Estimated by a model fitted to DFT

tetragonal Zr<sub>2</sub>Si(211) grown on trigonal La<sub>2</sub>O<sub>2</sub>S(0001) / ML-r²SCAN+rVV10 (remark: this method failed a lab check: work of separation) / W<sub>sep</sub>: 1.54 J m-2
orthorhombic Ag<sub>3</sub>Sn(001) grown on orthorhombic Cr<sub>3</sub>C<sub>2</sub>(101) / ML-r²SCAN+rVV10 / W<sub>sep</sub>: 2.55 J m-2